Compound & Space group & Method & Remark & Result \\
\hline
InLiK2F6 & Fm-3m & ML-DFT-r2SCAN & - & valence-band hole effective mass 4.1 m_e \\
SrxPb1−xSnO3 (x = 0.5)/BaTiO3 interface, strained to SrZrO3 (001) & - & an ML model of a dielectric-dependent hybrid with spin–orbit coupling & this method failed a lab check & band offset CBM(second layer) − CBM(first layer) -0.22 eV \\